Machine-learning estimates, not calculations

tetragonal molybdenum dioxide (100) on top of hexagonal molybdenum ditelluride (0001)
functional: surrogate r²SCAN+rVV10
remark: this method failed a lab check: work of separation
work of separation: 0.29 J m⁻²

lanthanum dihydride (111) on top of Zr₃AlN (001)
functional: surrogate r²SCAN+rVV10
work of separation: 1.64 J m⁻²

titanium nitride (100) on top of PrHg (100)
functional: surrogate r²SCAN+rVV10
work of separation: 1.69 J m⁻²

niobium (110) in contact with rutile-type germanium dioxide (110)
functional: surrogate r²SCAN+rVV10
remark: this method failed a lab check: a work of adhesion's change between two substrates
work of separation: 2.41 J m⁻²

dysprosium (101̄0) on top of tungsten monoboride (001)
functional: surrogate r²SCAN+rVV10
work of separation: 3.72 J m⁻²

aluminum (111) on top of silica (001) (I4̄2d)
functional: surrogate r²SCAN+rVV10
remark: this method failed a lab check: work of separation
work of separation: 1.8 J m⁻²

LaMg₃ (100) on top of Ca₂ZnN₂ (001)
functional: surrogate r²SCAN+rVV10
remark: this method failed a lab check: work of separation
work of separation: 1.75 J m⁻²

calcium fluoride (111) on top of AgScSe₂ (101̄0)
functional: surrogate r²SCAN+rVV10
work of separation: 0.69 J m⁻²

Sr₃Sn₂O₇ (100) on top of gallium arsenide (110)
functional: surrogate r²SCAN+rVV10
work of separation: 0.55 J m⁻²

protactinium (110) on top of OsAl₂ (001)
functional: surrogate r²SCAN+rVV10
remark: this method failed a lab check: work of separation
work of separation: 3.21 J m⁻²

Pnma TiSi(210) on Fm-3m La(111)
functional: surrogate r²SCAN+rVV10
work of separation: 2.37 J m⁻²

tantalum ditelluride (201̄) on top of DyNiSb (110)
functional: surrogate r²SCAN+rVV10
remark: this method failed a lab check: work of separation
work of separation: 1.02 J m⁻²

F-43m GaAs(110) on C2/m Gd3BiO3(100)
functional: surrogate r²SCAN+rVV10
work of separation: 1.16 J m⁻²

Pm-3m LuMg(100) on Pnma Ir3Si4(100)
functional: surrogate r²SCAN+rVV10
work of separation: 4.18 J m⁻²

Ta₅B₆ (010) on top of CoPt (001)
functional: surrogate r²SCAN+rVV10
work of separation: 5.84 J m⁻²

MgPd (110) on top of LuMg (100)
functional: surrogate r²SCAN+rVV10
work of separation: 2.65 J m⁻²